LaRh5In2 (Immm) by ML-DFT-r2SCAN → plasma frequency ω_p 3.59 eV
PdRu2O6 (P321) by ML-DFT-r2SCAN → plasma frequency ω_p 1.20 eV
LaPm2Si4 (Immm) by ML-DFT-r2SCAN → plasma frequency ω_p 3.25 eV
Y2Ir12P7 (P-3) by ML-DFT-r2SCAN → plasma frequency ω_p 2.21 eV